Machine-learning estimates, not calculations

crystal, theory, remark, work of separation W_sep [J m⁻²]
I41md NbP(101) on P63/mmc CuS(0001), surrogate r2SCAN+rVV10, -, 2.15
Fm-3m Co2MnSi(111) on P-3m1 CaMg2Sb2(0001), surrogate r2SCAN+rVV10, this method failed a lab check: work of separation, 2.19
Pd(001) on PbWO4(001) (scheelite structure), surrogate r2SCAN+rVV10, this method failed a lab check: a work of adhesion's change between two substrates, 0.94
R-3m Bi4Se3(0001) on P4/mbm Mo3B2(100), surrogate r2SCAN+rVV10, -, 2.43
tetragonal AgLaOS(001)/tetragonal Cu2ZnSiTe4(110) junction, surrogate r2SCAN+rVV10, -, 1.12
cubic LaTe(100)/tetragonal NbGa3(101) junction, surrogate r2SCAN+rVV10, -, 1.51
cubic ThRh3(110)/tetragonal CuInSe2(110) junction, surrogate r2SCAN+rVV10, this method failed a lab check: work of separation, 2.66
cubic YRh2(100)/orthorhombic YGe(001) junction, surrogate r2SCAN+rVV10, -, 2.86
P42/mnm CrO2(101) on Pnma SrCaGe(100), surrogate r2SCAN+rVV10, this method failed a lab check: work of separation, 2.67
P6322 Ni3N(0001) on Fm-3m HfB12(111), surrogate r2SCAN+rVV10, -, 5.5
P-6m2 WN(0001) on Fd-3m ZnAl2O4(111), surrogate r2SCAN+rVV10, this method failed a lab check: work of separation, 3.5
Cmc21 ZrGeTe4(010) on F-43m GaP(110), surrogate r2SCAN+rVV10, -, 0.36
cubic HoHg(110)/hexagonal CdSe(11-20) junction, surrogate r2SCAN+rVV10, this method failed a lab check: work of separation, 1.44
interface between CuAu(101) and HfO2(111) (baddeleyite structure), surrogate r2SCAN+rVV10, this method failed a lab check: a work of adhesion's change between two substrates, 0.89
tetragonal TaAs(001)/cubic Co2FeAl(111) junction, surrogate r2SCAN+rVV10, -, 5.45
P63/mmc Hf(10-11) on I41md TaP(101), surrogate r2SCAN+rVV10, -, 5.15
tetragonal TiAl(110)/cubic GaAs(100) junction, surrogate r2SCAN+rVV10, this method failed a lab check: work of separation, 2.43
tetragonal Y2BiO2(001)/cubic GaSb(100) junction, surrogate r2SCAN+rVV10, this method failed a lab check: work of separation, 2.02
monoclinic TiO(20-1)/orthorhombic ZrSi(111) junction, surrogate r2SCAN+rVV10, -, 2.08
hexagonal Pt2Ge(10-10)/tetragonal FePt(001) junction, surrogate r2SCAN+rVV10, -, 4.4
hexagonal CuS(0001)/cubic V(110) junction, surrogate r2SCAN+rVV10, -, 4.92
cubic SrO(100)/tetragonal Sr2ZnN2(001) junction, surrogate r2SCAN+rVV10, -, 0.38
interface between Nb(110) and CaTiO3(100) (orthorhombic perovskite structure), surrogate r2SCAN+rVV10, this method failed a lab check: a work of adhesion's change between two substrates, 2.06
tetragonal CrO2(101)/rhombohedral CaPtF6(01-12) junction, surrogate r2SCAN+rVV10, this method failed a lab check: work of separation, 1